amorphous Ge12P10Se43Te35 by ML-r2SCAN with HSE06's shift (remark: a learned potential made the glass; this method failed a lab check) => estimated Tauc gap 1.01 eV
tetragonal In5CuGeRh7 (I4/mmm) by ML-r2SCAN => bulk modulus B0 179 GPa
crystalline CaIr/HfO2 stack by ML-r2SCAN (remark: a learned potential made the glass; this method failed a lab check) => eWF 3.57 eV
monoclinic Zn6Se5S (C2/m), sulfur-site vacancy (V_S) by ML-HSE06 (remark: further charges may be stable) => (+1/0) charge transition level above the VBM 1.28 eV